# Approximate values from a learned model for possibly hypothetical materials (not calculations)

[ML-r2SCAN and r2SCAN+rVV10] Zn₃Al₈Te₃P₂Se₁₅ [Fdd2, #43]: electronic permittivity = 6.44
[ML-r²SCAN] Cu₄MgAs₂ [P4₂/mnm, #136]: estimated band gap = 0.00 eV
[ML-r²SCAN] RuPrAs [P6₃/mmc, #194]: plasma frequency = 3.84 eV
[ML-r²SCAN] Pd₉Mg₅Y₇Sr [P3̄m1, #164]: phonon-limited resistivity at 300 K = 42.0 μΩ cm
[ML-r²SCAN] Ga₅LaCa₄ [P4/mmm, #123]: plasma frequency = 4.94 eV
[ML-r²SCAN] a-Al–Sc–Si–O (25 at.% Al, 9.8 at.% Sc, 4.3 at.% Si and 60.9 at.% O) (remark: a learned potential made the glass): formation energy = -3.24 eV/atom
[ML-r²SCAN] Au₅RhIrNiCu₅ [R3m, #160]: bulk modulus = 180 GPa
[ML-r2SCAN+rVV10] (101̄)-oriented Ge₄N₄S₃ surface [P2₁/m, #11]: ionization energy = 5.93 eV
[ML-r²SCAN] Ga₃ZnMg₆ [P2₁/m, #11]: estimated band gap = 0.00 eV
[ML-HSE06] Pb5Sb3O12F [P63/m]: estimated band gap = 3.75 eV
[ML-r2SCAN+rVV10] Fm3̄m PaN(100)/I4₁/amd Mg₂NF(001) interface (remark: this method failed a lab check): work of separation = 1.50 J/m²
[ML-r2SCAN with HSE06 band edges] CoSiSe [P2₁/c, #14], missing cobalt atom (remark: further charges may be stable): transition level above valence band (+1/0) = 0.47 eV
[an ML model of a dielectric-dependent hybrid with spin–orbit coupling] β-Ga₂O₃/β-AlGaO₃ heterojunction, pseudomorphic on β-AlIn₀.₅Ga₀.₅O₃(2̄01) (remark: this method failed a lab check): electron barrier from the first layer into the second = 0.81 eV
[ML-r²SCAN] CaGaF₅ [C2/c, #15]: estimated band gap = 6.95 eV
[ML-r2SCAN+rVV10] Mo-terminated SrMoO₃(001) with a Co(0001) overlayer (remark: this method failed a lab check): work of separation = 2.32 J/m²
[ML-r2SCAN with HSE06 band edges] VNi₂Ga/diamond(100) contact (remark: this method failed a lab check): electron barrier = 4.12 eV